ML estimates for real and hypothetical materials.

According to ML-DFT (r2SCAN), ScZrP2 (P4/mmm) has a maximum plasma frequency of 5.4 eV. At the ML-DFT (r2SCAN) level, Al₂AgCa₆ (P-3m1, no. 164) shows a maximum plasma frequency of 2.5 eV. At the ML-DFT (r2SCAN) level, Ba6Ag2In (Immm) shows a maximum plasma frequency of 1.6 eV. According to ML-DFT (r2SCAN), Au₄Pt₁₄In₉La₈Ca₇ (P-1, no. 2) has a maximum plasma frequency of 3.3 eV. At the ML-DFT (r2SCAN) level, BaSr2V2Sn2 (Immm) shows a maximum plasma frequency of 1.9 eV. According to ML-DFT (r2SCAN), Co5Pd (P-3) has a maximum plasma frequency of 6.5 eV. At the ML-DFT (r2SCAN) level, Zn₂RhSr₃ (Cmmm, no. 65) shows a maximum plasma frequency of 4.2 eV. According to ML-DFT (r2SCAN), Ge₈Ga (I4/mmm, no. 139) has a maximum plasma frequency of 5.2 eV. At the ML-DFT (r2SCAN) level, NiGaZnNb₃Hf₃ (Cm, no. 8) shows a maximum plasma frequency of 4.0 eV. According to ML-DFT (r2SCAN), AlIrGe (Amm2, no. 38) has a maximum plasma frequency of 5.8 eV. According to ML-DFT (r2SCAN), Cu₅Al₃Ti₃Lu₂ (Pmm2, no. 25) has a maximum plasma frequency of 2.7 eV. At the ML-DFT (r2SCAN) level, V2SiPt8 (P3) shows a maximum plasma frequency of 2.6 eV.